Li2SrHfF8 (I-4)
functional: ML-r²SCAN
mean electron mass: 19.0 electron masses

Fd-3m LaNi2(111)/Fddd TiSi2(001) junction
functional: ML-r²SCAN+rVV10
remark: this method failed a lab check
work of separation: 2.86 J/m²

(151)-oriented Nb5Mo4B2 surface (No. 65)
functional: ML-r²SCAN
work function: 4.00 eV

MgAg2Pd (No. 12)
functional: ML-r²SCAN
plasma frequency: 6.93 eV

grossite CaAl4O7, Ir replacing Ca (IrCa), under the most favorable growth conditions for the defect
functional: ML-r²SCAN with HSE06 band edges
remark: further charges may be stable
formation energy with Fermi level in mid gap: 2.37 eV

CsAcW2O7 (No. 123)
functional: ML-r²SCAN+U
mean electron mass: 1.15 electron masses

TlSmSe2 (R-3m)
functional: ML-r²SCAN+rVV10
mean lattice thermal conductivity with one isotope of each element at 300 K by the Boltzmann equation in r2SCAN: 1.53 W/(m K)

Tl3Ce2YS6 (No. 12)
functional: ML-r²SCAN+rVV10
bulk modulus: 47.1 GPa

amorphous GeSbTeS (atomic ratio Ge:Sb:Te:S = 28:23:8:41)
functional: ML-r²SCAN+D3
remark: a learned potential made the glass
formation energy: -0.11 eV/atom

AgS2O7 (No. 2)
functional: ML-r²SCAN
mean electron mass: 6.9 electron masses

chromium in nickel at 750 K
functional: ML-r²SCAN
free energy of segregation to grain boundaries: -0.18 eV

(0001)-oriented InCrMo2O8 surface (No. 164), from the bulk band edges
functional: ML-HSE06
ionization potential: 7.18 eV